ML estimates for materials that may not exist.

film of RuAl (110) on rock salt-type TiN (110) / ML-r²SCAN+rVV10 (remark: this method failed a lab check) / work of separation W_sep 3.50 J/m2
film of Ir (001) on wurtzite-type ZnO (11−20) / ML-r²SCAN+rVV10 (remark: this method failed a lab check) / work of separation W_sep 2.03 J/m2
film of Pd (001) on Ta-terminated TaN (0001) (ε-TaN type) / ML-r²SCAN+rVV10 (remark: this method failed a lab check) / work of separation W_sep 5.92 J/m2
film of Au (111) on rock salt-type NaF (001) / ML-r²SCAN+rVV10 (remark: this method failed a lab check) / work of separation W_sep 0.40 J/m2
Pd(111) on Mo-ended MoC(0001) (tungsten carbide structure) / ML-r²SCAN+rVV10 (remark: this method failed a lab check) / work of separation W_sep 5.07 J/m2
Pd(111) on NiSi(011) (MnP structure) / ML-r²SCAN+rVV10 (remark: this method failed a lab check) / work of separation W_sep 4.02 J/m2
Pt(111) on TiC(001) (rock salt structure) / ML-r²SCAN+rVV10 (remark: this method failed a lab check) / work of separation W_sep 3.34 J/m2
film of CuPd (110) on thortveitite-type Sc2Si2O7 (110) / ML-r²SCAN+rVV10 (remark: this method failed a lab check) / work of separation W_sep 0.90 J/m2